Surrogate-model predictions

compound  symmetry  system  theory  result
diamond-cubic Ge  Fd-3m  Bi_Ge-V_Ge pair  surrogate HSE06  defect-pair binding energy for Bi_Ge(+1) + v_Ge(-2) → Bi_Ge–v_Ge(-1) 1.48 eV
zinc-blende GaSb  -  N_Sb-V_Sb pair  ML-predicted HSE06  binding energy, neutral complex from neutral partners 0.41 eV